Estimated by a model fitted to DFT

Compound & System & Theory & Pair binding energy (C_i(+1) + N_i(+1) → C_i–N_i(+2)) [eV] \\
\hline
wurtzite GaN & extra, interstitial N atom beside a C atom at an interstitial site & ML-predicted HSE06 & 1.63 \\